Estimates, from a fitted model

For each compound: ML-estimated volume per atom [Å³]; ML-estimated heat conductivity [W m⁻¹ K⁻¹]; ML-estimated enthalpy of formation ΔH_f [eV/atom]
Tl2SiSe3 | 28.7 0.449 -0.49
CaPb2F6 | 15.54 1.05 -2.94
Zr3Pd3O2 | 14.75 6.9 -1.69
CsBe4Mn4B12Sn28 | 18.52 12.1 -0.05
ordered Al0.5In0.5FeO3 | 10.79 7.7 -2.17
TlInI4 | 42.3 0.345 -0.64
ZrGaGe | 17.94 14.4 -0.68
DySb12 | 29.6 7.4 -0.19
H4Mg7O24Sb6 | 10.37 6.1 -2.11
Ge4Bi3Te | 26.8 7.8 -0.05
Ca2CoH20N2O6F8 (P2_1/c) | 9.01 1.42 -1.52
CsBeH3 | 17.62 3.04 -0.27
B2Ni2Pr | 13.00 18.4 -0.49
MnCo3Sb | 13.32 13.5 -0.14
MnSb2F8 | 15.63 0.85 -2.50
P1.86CuSe2.4S1.6 | 22.8 1.86 -0.22